amorphous La58Si21Nb21 oxide by ML-r2SCAN with HSE06's shift (remark: a learned potential made the glass; this method failed a lab check) -> estimated Tauc optical gap 4.8 eV
Au(111) on KBr(110) by ML-r2SCAN+rVV10 (remark: this method failed a lab check) -> W_sep 0.4 J/m^2